Predictions of a model fitted to DFT for real and hypothetical materials (not first-principles results).

With ML-r²SCAN+U, we obtain for TiSnO$_{4}$ (space group #119) a lattice vibrational free energy at 1000 K of -197 meV per atom.